Estimates, from a fitted model

Cs5CuSb2 possesses an ML-estimated volume per atom of 43 Å³.
Hint: Ti5Co6Si8 has an ML-estimated elastic modulus of 290 gigapascals.
The ML-estimated formation enthalpy of Ca8GeH2Ru3O17 lies near -2.4 eV/atom.
P-3m1 Rb3Bi2Cl9 datasheet
ML-estimated energy gap (typ.): 3.15 electron volts
The ML-estimated Young's modulus of KCo(SO4)2 takes the value 57 gigapascals.
In0.92Al0.08Ag1.75Sb5.75Se11 has an ML-estimated band gap of approximately 0.9 eV.
The ML-estimated band gap of I4/mcm AgTlI1.7Br0.3 at room temperature is 2.02 eV.
The ML-estimated Debye temperature Θ_D of Ti0.63Al0.37, for what it's worth, is 486 kelvin.